Estimated by a model fitted to DFT

When a complex of an extra Ni atom between lattice sites and Ti at a site normally held by Be at nearest-neighbour separation in wurtzite BeO is calculated with surrogate HSE06, the binding energy when E_F lies at the conduction band's bottom is 0.57 eV. When a Sb_Hf substitution paired with a vacancy on the O site in HfZrO4 [Pc] (an ordered alloy) is calculated with ML-predicted HSE06, the binding energy (positive if they attract) (Sb_Hf(+1) + v_O(+2) → Sb_Hf–v_O(+3)) is 0.09 eV. When Au on Si's site next to Sc on Si's site in 4H-SiC [P63mc] is calculated with ML-HSE06, the binding energy of the 0 complex is 0.5 eV. We ran surrogate HSE06 on As on N's site next to interstitial Na in wurtzite GaN [P63mc] and found that its fixed-charge binding energy (q = +1) is 0.26 eV. We ran ML-estimated HSE06 on Y at a site normally held by Al and Na at a site normally held by Al on neighbouring sites in wurtzite AlN and found that its defect-pair binding energy for Na_Al(-1) + Y_Al(0) → Na_Al–Y_Al(-1) is 0.1 eV. We ran estimated HSE06 on the Na_i defect and the W_Ga substitutional defect on neighbouring sites in zinc-blende GaAs and found that its binding energy of the pair in charge state 0 is 0.56 eV. We ran ML-HSE06 on a missing O atom beside In on the Ti site in anatase TiO2 and found that its Fermi-level-dependent binding energy at the conduction band's bottom is 0.3 eV. We ran estimated HSE06 on Y at an In site beside I in place of one O atom in bixbyite In2O3 and found that its binding energy (positive if they attract) (I_O(+3) + Y_In(0) → I_O–Y_In(+3)) is 0.19 eV. When the nearest-neighbour pair of Ge at a site normally held by Zr and Mn at a site normally held by Zr in monoclinic ZrO2 [P21/c] is calculated with ML-predicted HSE06, the neutral binding energy is 0.18 eV. When interstitial Na next to interstitial Ni in monoclinic HfO2 [P21/c] is calculated with ML-HSE06, the fixed-charge binding energy (q = +3) is -0.28 eV. We ran ML-estimated HSE06 on one F atom in place of a host O atom paired with Y substituting for Ge at nearest-neighbour distance in rutile GeO2 [P42/mnm] and found that its binding energy associated with F_O(+1) + Y_Ge(-1) → F_O–Y_Ge(0) is 0.92 eV. We ran ML-predicted HSE06 on Hf occupying one Si site paired with an interstitial K atom at nearest-neighbour distance in beta-Si3N4 and found that its defect-pair binding energy for Hf_Si(0) + K_i(-1) → Hf_Si–K_i(-1) is 1.7 eV. We ran ML-HSE06 on the Ga_Si-Sr_Hf complex in hafnon (HfSiO4) and found that its binding energy of the pair in charge state +1 is 0.45 eV. We ran ML-HSE06 on phosphorus on the silicon site paired with strontium in place of one silicon atom in quartz (SiO2) [P3221] and found that its binding energy at E_F = the conduction band's bottom is -0.08 eV. When the Bi_Si-Li_i complex in diamond cubic Si is calculated with estimated HSE06, the neutral-state association energy is 0.18 eV. We ran ML-HSE on a defect pair of beryllium substituting for aluminum and vanadium in an interstitial position in sapphire (Al2O3) and found that its pair binding energy (positive means attraction) for Fermi level in the middle of the gap is 1.73 eV. We ran ML-estimated HSE06 on the Al_W substitutional defect with an extra W atom between lattice sites as its nearest neighbour in bulk 2H-WSe2 and found that its binding energy of the pair in charge state 0 is 2.33 eV. We ran estimated HSE06 on the S-on-P substitution immediately neighbouring a single B atom replacing In in zinc-blende InP [F-43m] and found that its binding energy (positive if they attract) (B_In(0) + S_P(+1) → B_In–S_P(+1)) is -0.06 eV. When substitutional lanthanum on the molybdenum sublattice next to niobium on the molybdenum site in bulk 2H-MoS2 is calculated with ML-estimated HSE06, the binding energy (positive if they attract) (Fermi level at mid-gap) is -0.41 eV. When substitutional I on the Te site with the N interstitial as its nearest neighbour in zinc-blende CdTe is calculated with ML-estimated HSE06, the neutral-state association energy is 1.52 eV. We ran ML-HSE06 on a nearest-neighbor pair of a Ti_Sn substitution and F substituting for O in α-SnO [P4/nmm] and found that its binding energy associated with F_O(+1) + Ti_Sn(0) → F_O–Ti_Sn(+1) is 0.01 eV. When substitutional Al on the Ti site immediately neighbouring one W atom in place of a host Ti atom in tetragonal SrTiO3 is calculated with ML-predicted HSE06, the binding energy for all-neutral constituents is 2.94 eV. We ran ML-HSE06 on F substituting for O and substitutional Ca on the Sn site on neighbouring sites in rutile SnO2 and found that its binding energy (attraction positive) for Ca_Sn(0) + F_O(+1) → Ca_Sn–F_O(+1) is 0.94 eV. When a tungsten atom occupying an indium site next to an extra, interstitial oxygen atom in In0.5Ga0.5As, with In and Ga in alternate (001) planes (the real alloy is mostly random) is calculated with surrogate HSE06, the binding energy for W_In(+3) + O_i(0) → W_In–O_i(+3) is 0.19 eV. When the S_O-Cl_i complex in β-Ga2O3 is calculated with estimated HSE06, the binding energy (positive if they attract) (Fermi level at the host's own trapped hole's level) is -0.62 eV. When a complex of W on the Zn site and a vacant Zn site in ZnTe [F-43m] is calculated with ML-estimated HSE06, the binding energy (positive if they attract) (Fermi level at the valence band's top) is 0.46 eV. We ran ML-predicted HSE06 on Ga on Zn's site next to P on Zn's site in InGaZnO4 [P2/m] (an ordered alloy) and found that its neutral binding energy is -0.21 eV. When Al on Si's site next to interstitial K in sinoite (Si2N2O) is calculated with ML-estimated HSE06, the pair binding energy for a Fermi level at the valence band's top is 0.41 eV. When one O atom in an interstitial position and C at a site normally held by P side by side in zinc-blende GaP is calculated with ML-predicted HSE06, the pair binding energy for a Fermi level at the valence band's top is 0.46 eV. When the Sn_Ge-V_Si pair in SiGe, ordered as zinc blende (the real alloy is random) is calculated with ML-estimated HSE06, the binding energy (positive if they attract) (Sn_Ge(0) + v_Si(-1) → Sn_Ge–v_Si(-1)) is 0.71 eV. When the Ca_La-Na_i complex in hexagonal La2O3 is calculated with surrogate HSE06, the binding energy of the -1 complex is 0.27 eV. We ran ML-estimated HSE06 on the 1NN complex of W on the B sublattice with one Be atom in place of a host B atom in c-BN and found that its binding energy of the pair in charge state -2 is -0.35 eV.